Output of a DFT surrogate for materials that may not exist:

At the ML-r²SCAN with hybrid band edges level, the 4H-SiC/a-Tl0.7Al0.3O1.5 interface (remark: a learned potential made the glass; this method failed a lab check) shows an electron injection barrier of -0.7 eV.